Ni$_4$Y$_2$Ba$_2$S$_4$O$_{17}$ (Cm); ML-r²SCAN+U (remark: without LO-TO splitting); highest-frequency Γ mode without LO–TO splitting: 1020 cm-1
amorphous SiO$_2$/HfO$_2$ with a mixed-oxide dipole layer (50% Al, 50% Ga); ML-DFT (r2SCAN) (remark: a learned potential made the glass; this method failed a lab check; the HfO2 is largely crystalline); ΔV$_{th}$: 0.166 V
La2Pt2O5 (P42/m), interstitial H; ML-DD-RSH-CAM (remark: further charges may be stable); (0/−) defect level above the top of the valence band: 2.83 eV
thallium samarium selenide TlSmSe$_2$ (R-3m); ML-hybrid DFT (HSE06) (remark: 4f levels left out); estimated band gap: 1.72 eV
InAs$_{1-x}$P$_x$ (x = 0.3125)/Zn$_x$Cd$_{1-x}$Te (x = 0.4375) interface, coherently strained to (001)-oriented CdTe; ML-HSE06 with spin–orbit coupling (remark: this method failed a lab check); E$_c$(Zn$_{0.4375}$Cd$_{0.5625}$Te) - E$_c$(InAs$_{0.6875}$P$_{0.3125}$): 1.12 eV
barium calcium palladium selenide Ba$_2$Ca$_{14}$Pd$_3$Se$_{13}$ (Cmmm); ML-r²SCAN and r²SCAN+rVV10; static k value: 13.9
VIr$_3$ contact to β-Ga$_2$O$_3$(001); ML-DFT (r2SCAN); γ$_{int}$: 2.30 J/m²
La(111) on BaF2(111) (fluorite structure); ML-r²SCAN+rVV10 with HSE06 band edges; Φ$_{Bn}$: 1.68 eV
Au$_4$Sn$_5$Bi intermetallic (Immm), (100) surface; ML-DFT (r2SCAN); WF: 4.35 eV
ordered Ga$_{0.125}$Al$_{0.875}$N (P6$_3$); ML-DFT (r2SCAN); estimated band gap: 4.62 eV
amorphous Si33Al32Y24N11 oxide; ML-r²SCAN with HSE06's shift (remark: a learned potential made the glass; this method failed a lab check); estimated optical band gap (Tauc): 5.58 eV
C$_{24}$H$_{38}$N$_4$NiO$_4$P$_2$S$_4$ (P-1); ML-r²SCAN+rVV10; formation energy from the elements: -0.22 eV/atom
Fe$_3$Cs$_2$O$_2$Br(01-14) surface (P-3m1); ML-r²SCAN+rVV10; γ$_{surf}$: 0.35 J/m²
Cu alloyed with Br (T = 900 K); ML-DFT (r2SCAN); free energy of grain boundary segregation: -1.09 eV
Al0.5Ga0.5As/Al0.5625Ga0.4375P on Al0.75Ga0.25As(001); ML-HSE06 with spin–orbit coupling (remark: this method failed a lab check); E$_v$(Al$_{0.5}$Ga$_{0.5}$As) - E$_v$(Al$_{0.5625}$Ga$_{0.4375}$P): 0.34 eV
Ba(110) coating on MoN(10−10); ML-r²SCAN+rVV10 (remark: this method failed a lab check); ideal work of separation (W$_{sep}$): 1.88 J/m²
rubidium thulium oxide RbTmO$_2$ (R-3m), Zr dopant on a Tm site; ML-DD-RSH-CAM (remark: further charges may be stable; 4f levels left out); (+/0) defect level above the top of the valence band: 6.16 eV
TaHfSrKO$_6$ (P4/nmm); ML-DFT (r2SCAN); formation energy from the elements: -3.31 eV/atom
amorphous Sc41La23Ti20Zr16 oxide; ML-r²SCAN+rVV10 (remark: a learned potential made the glass); Young's modulus (Y): 117 GPa
lithium ruthenium manganese oxide Li$_{24}$RuMn$_7$O$_{28}$ (P1); ML-hybrid DFT (HSE06); estimated band gap: 2.25 eV
Sr$_{0.5}$Pb$_{0.5}$Zr$_{0.75}$Ti$_{0.25}$O$_3$/BaSn$_x$Ge$_{1-x}$O$_3$ (x = 0.75) interface, coherently strained to (001)-oriented BiInO$_3$; an ML model of a dielectric-dependent hybrid with spin–orbit coupling (remark: this method failed a lab check); E$_c$(BaSn$_{0.75}$Ge$_{0.25}$O$_3$) - E$_c$(Sr$_{0.5}$Pb$_{0.5}$Zr$_{0.75}$Ti$_{0.25}$O$_3$): -2.33 eV
ZnCa$_2$O$_2$F$_2$(114) surface (I4/mmm), from the bulk band edges; ML-hybrid DFT (HSE06); IP: 4.67 eV
Mn$_3$Nb$_{18}$Al$_4$Ni$_8$ intermetallic (P-62m); ML-DFT (r2SCAN); shear modulus of elasticity: 73 GPa
magnesium selenide MgSe (Fm-3m), La dopant on a Mg site; an ML model of the study of a defect (r²SCAN, against HSE06's band edges, with one trapped carrier's self-interaction removed) (remark: further charges may be stable); defect formation energy for a midgap Fermi level, minimized over the allowed atomic chemical potentials: 0.10 eV
Ba$_3$Mg$_2$AlZn$_{11}$ intermetallic (Imm2), (310) surface; ML-RPBE; E$_{ad}$ of O using RPBE: -1.58 eV
Hf3BiN (Cmcm), neutral N vacancy, N-rich; ML-DFT (r2SCAN); ΔE$_f$: 3.66 eV
Y13Ga2Ni2TeS6 (I4/mcm); ML-PBEsol with spin–orbit coupling; electrical resistivity at 300 K: 117 μΩ-cm
Si$_{11}$H$_{17}$NO$_3$As (P-1); ML-r²SCAN+rVV10; electron band mass: 2.65 m_e
Si$_{40.2}$Zr$_{2.1}$O$_4$N$_{53.7}$ glass; ML-r²SCAN+rVV10 (remark: a learned potential made the glass); density (d): 3.18 g/cm3
thallium silver protactinium sulfide Tl$_2$AgPaS$_4$ (P2/m), vacant S site; ML-r²SCAN with HSE06 band edges (remark: further charges may be stable); (0/−) defect level above the top of the valence band: 1.02 eV
scandium hydride Sc$_4$H$_7$ (P-43m); ML-DFT (r2SCAN); shear modulus of elasticity: 65 GPa
La$_6$Ge$_2$PS$_3$ (C2/m), (Ge_La + La_Ge) defect complex, charge: 0; ML-r²SCAN+rVV10; antisite pair formation energy (nearby sites): 7.59 eV